These calculated values have been blurred a little, so none is exact

θ-Al2O3, Ga at an Al site beside Ga replacing an Al atom
functional: approximate HSE06
remark: some electrons of Ga_Al–Ga_Al(-2) may be the host's own; the host may rearrange around Ga_Al–Ga_Al(-2)
0/-2 thermodynamic level (from VBM): 5.97 eV

diamond cubic Si (Fd-3m), Sb replacing a Si atom paired with substitutional Sn on the Si sublattice
functional: approximate HSE06
binding energy at E_F = mid-gap: -0.72 eV